These calculated values have been blurred a little, so none is exact

[approximate hybrid DFT (HSE06)] 4H-silicon carbide, arsenic-gallium pair (As_Si–Ga_Si): binding energy (positive if they attract) (As_Si(+1) + Ga_Si(-1) → As_Si–Ga_Si(0)) = 0.37 eV